Machine-learning estimates, not calculations

According to ML-hybrid DFT (HSE06), Lu on Hf's site next to Sn on Hf's site in monoclinic HfO2 in P21/c (remark: shallow levels aren't counted) has a charge-state transition level (+1/0) referenced to the VBM of 0.24 eV.